Estimated by a model fitted to DFT

At the ML-predicted r²SCAN+rVV10 level, CaPdF6(01-12)/HfO2(011) [Pbca] shows a work of interfacial separation of 1.03 J/m². At the ML-predicted r²SCAN+rVV10 level, P21/m ZrS3(001) on Cmm2 V2MoO8(010) shows a work of interfacial separation of 0.26 J/m². According to ML-predicted r²SCAN+rVV10, PrB6(111)/CaTi2O4(001) has a work of interfacial separation of 1.62 J/m². At the ML-predicted r²SCAN+rVV10 level, TiAl(101)/rhombohedral GeTe(11-20) (remark: this method failed a lab check: work of separation) shows a work of interfacial separation of 1.73 J/m². At the ML-predicted r²SCAN+rVV10 level, P21/c MoO2(100) on P63/mmc Pm(0001) shows a work of interfacial separation of 2.85 J/m². At the ML-predicted r²SCAN+rVV10 level, A15 W(111)/CaZn2As2(0001) (remark: this method failed a lab check: work of separation) shows a work of interfacial separation of 3.21 J/m². According to ML-predicted r²SCAN+rVV10, Cu(100)/V5Si3(110) has a work of interfacial separation of 3.62 J/m². At the ML-predicted r²SCAN+rVV10 level, Pm-3m Ba3SnO(100) on Pnma TiSi(001) shows a work of interfacial separation of 1.49 J/m².